Quick answer: CDyFe2Si (Cmcm, #63) has a room-temperature ML-estimated highest phonon frequency of 627 cm-1.

Quick answer: Al4EuO12Sm3 has a room-temperature ML-estimated highest phonon frequency of 730 cm-1.

Quick answer: H2I2LiO9Sb has a room-temperature ML-estimated highest phonon frequency of 1795 cm-1.

Quick answer: RbAl0.99Pb0.01N4H8 has a room-temperature ML-estimated highest phonon frequency of 3624 cm-1.

Quick answer: Ca3Nb2O9Zn (P-3m1, #164) has a room-temperature ML-estimated highest phonon frequency of 826 cm-1.

Quick answer: MoAs2Ni has a room-temperature ML-estimated highest phonon frequency of 316 cm-1.

Quick answer: EuAl2P1.94As0.06 has a room-temperature ML-estimated highest phonon frequency of 446 cm-1.

Quick answer: CuLiSe5 has a room-temperature ML-estimated highest phonon frequency of 333 cm-1.